Calculated results with some random noise added

formula & system & theory & remark & result \\
\hline
β-Ga$_2$O$_3$ & interstitial vanadium diffusion, +3 charge state, unpaired electrons: 2 & approximate HSE06 hybrid DFT & In r2SCAN a form with the displaced host atom further from the guest, or the host further rearranged, lies up to 0.2 eV below the lowest compact form & ΔE$_m$ ([0 0 1] direction) 0.74 eV \\
zinc-blende CdTe & Hf$_\text{i}$ diffusion, +4 charge state & approximate r2SCAN meta-GGA & - & migration barrier in all three dimensions 0.83 eV \\